ML-r2SCAN+rVV10 predicts that amorphous Sn0.61Al0.39O1.805 (remark: a learned potential made the glass) has a tensile modulus of 146 GPa.
ML-r²SCAN gives amorphous Zn86Al14 oxide (remark: a learned potential made the glass) a low-frequency dielectric constant of 11.4.
ML-HSE06+SOC gives the Cd0.1875Zn0.8125S/In0.6875Al0.25Ga0.0625P0.375Sb0.625 interface (substrate: In0.5625Ga0.4375As(110)) (remark: this method failed a lab check) a barrier height for holes going from Zn0.8125Cd0.1875S to In0.6875Al0.25Ga0.0625P0.375Sb0.625 of -1.67 eV.
ML-r²SCAN predicts that KRb2Y2Tl3F12 [P-3, #147] has a hole effective mass of 4.7 mₑ.